A fitted model's guesses for known or invented materials (not first-principles results)

ML-r2SCANh gives W3SrO10 [Cm] (remark: without LO-TO splitting) a highest Γ-point phonon frequency of 1023 cm^-1.
ML-r2SCAN+rVV10 gives a (10-10)-oriented Ta2Ca3Ge3 surface [P63/mcm] a γ_surf of 1.11 J/m2.